Ca2PdPt4Ge3 (P-4m2) was studied in ML-r2SCAN, where its reflectance at a wavelength of 650 nm equals 58.1 %.
Within ML-r2SCAN, BaPr2Mn6 (P6/mmm) is found to have a localised surface plasmon Q factor (−ε_1/ε_2) for 633 nm light of 0.16.